Properties predicted by machine learning for known or invented materials (not simulated directly).

compound  symmetry  theory  size of hydrostatic d [pC/N]
ZnBeGe2As4  I-4  ML-r²SCAN  0.02
ZnMg2As2  P3m1  ML-r²SCAN  7.97
AlGaMg2O5  Ima2  ML-r²SCAN  0.54
KNaZnSi2S6  I-4m2  ML-r²SCAN  0.31
PtBe2La2O7  P-42_1m  ML-r²SCAN  0.00
MgCa2P2  Cmc2_1  ML-r²SCAN+rVV10 and r²SCAN  2.47
MoCa2SiO6  P1  ML-r²SCAN+U and HSE06  3.01
SrCdI2Cl2O12  P212121  ML-r²SCAN  0.06
ordered CuBSe0.5S1.5  C2  ML-r²SCAN  0.29
spinel Cr4InAgS8  -  ML-r²SCAN and HSE06  0.00
CuTb3SiS7  P6_3  ML-r²SCAN  6.37
C4H12BKO12Ba  P1  ML-r²SCAN+rVV10 and r²SCAN  3.51
stannite SnHgCu2S4  -  ML-r²SCAN  0.10
CrLiGeO4  P4_322  ML-r²SCAN+U and HSE06  0.00
MgMo2Se4  Imm2  ML-r²SCAN  0.76
FeGe2TaO8  I-4m2  ML-r²SCAN  0.08
ZnAl2RaO5  P3_121  ML-r²SCAN  0.17
TiAg2O3  Cmc2_1  ML-r²SCAN  4.48
HgNa2GeSe4  I-42m  ML-r²SCAN and PBEsol+U  0.00
Zn2GeTe4  I-42m  ML-r²SCAN+rVV10 and r²SCAN  0.00
MgAg2SiSe4  Pmn2_1  ML-r²SCAN  0.66
Ga4SiSe7  Pc  ML-r²SCAN+rVV10 and r²SCAN  1.70
ordered KGe0.5Si0.5S2  Pmn2_1  ML-r²SCAN  2.71
Ga2Gd3La3O12  Pm  ML-r²SCAN and HSE06  0.45
Zr2Pd2InBi  I-42d  ML-r²SCAN  0.00
C4H12BNaO12Sr  P1  ML-r²SCAN+rVV10 and r²SCAN  3.59
ordered AuBSe1.5S0.5  C2  ML-r²SCAN  1.93
In7Al7MgSb16  P-4m2  ML-r²SCAN+rVV10 and r²SCAN  0.00
Ca3P4  P-42_1m  ML-r²SCAN+rVV10 and r²SCAN  0.16
MgCaBaSbP  Cmc2_1  ML-r²SCAN+rVV10 and r²SCAN  3.01
MnTlP3S6  P31c  ML-r²SCAN and PBEsol+U  4.77
Sc6In3BPb6Se6S15  Cmc2_1  ML-r²SCAN  6.64